Output of a DFT surrogate for real and hypothetical materials (not first-principles results).

When monoclinic B14 H21 N1 O1 (P2_1) is calculated with ML-DFT (r2SCAN), the r2SCAN gap without SOC is 4.5 eV.
We ran ML-DFT (r2SCAN) on orthorhombic K2 Li2 Se4 Ti1 (Ima2) and found that its r2SCAN gap without SOC is 2.1 eV.
We ran ML-DFT (r2SCAN) on monoclinic Br2 Ge17 H16 N2 (P2_1) and found that its r2SCAN gap without SOC is 1.8 eV.
We ran ML-DFT (r2SCAN) on FrCu3SeS (P3m1) and found that its r2SCAN gap without SOC is 1.8 eV.
When tetragonal As2 Br1 La3 O7 (P4_2/mnm) is calculated with ML-DFT (r2SCAN), the r2SCAN gap without SOC is 3.4 eV.
We ran ML-DFT (r2SCAN) on RbAcSiS4 (P21/m) and found that its r2SCAN gap without SOC is 3.3 eV.
We ran ML-DFT (r2SCAN) on tetragonal Br1 Cl1 F4 Hg2 Tl2 (P4mm) and found that its r2SCAN gap without SOC is 2.3 eV.
When monoclinic Rb3 S3 Sc1 (C2/m) is calculated with ML-DFT (r2SCAN), the r2SCAN gap without SOC is 3.0 eV.
We ran ML-DFT (r2SCAN) on Nb3SBr3Cl4 (P3m1) and found that its r2SCAN gap without SOC is 1.0 eV.
We ran ML-DFT (r2SCAN) on monoclinic NH4SCN (P2_1/c) and found that its r2SCAN gap without SOC is 4.4 eV.
We ran ML-DFT (r2SCAN) on tetragonal Br1 Gd2 I1 O2 (P4mm) and found that its r2SCAN gap without SOC is 3.6 eV.
We ran ML-DFT (r2SCAN) on monoclinic Ca3 Cs2 F6 H3 Rb1 (P2_1/m) and found that its r2SCAN gap without SOC is 4.8 eV.
When monoclinic Na2 Re3 Se6 (C2/c) is calculated with ML-DFT (r2SCAN), the r2SCAN gap without SOC is 1.4 eV.
When Ba4PdSe5 (I4) is calculated with ML-DFT (r2SCAN), the r2SCAN gap without SOC is 1.0 eV.
We ran ML-DFT (r2SCAN) on orthorhombic B1 I1 O4 Sr3 (Pbcm) and found that its r2SCAN gap without SOC is 4.6 eV.
We ran ML-DFT (r2SCAN) on Sr2YAg5S6 (C2/m) and found that its r2SCAN gap without SOC is 1.6 eV.